Rough figures, taken from calculations and perturbed at random

{"compound": "monoclinic HfO2", "space_group": "P21/c", "system": "vacancy left by a missing O atom paired with a vacancy on the O sublattice at nearest-neighbour distance", "method": "approximate HSE06", "transition level below conduction band (+1/0) [eV]": 1.87}